# Approximate values from a learned model for known or invented materials

compound, method, remark, result
melt-quenched amorphous Al₁₁Se₄₇Si₅Te₃₇, ML-HSE, a learned potential made the glass, estimated gap without tail states 1.60 eV
amorphous Fe82Mg18, ML-r²SCAN, a learned potential made the glass, ΔE_form 0.12 eV/atom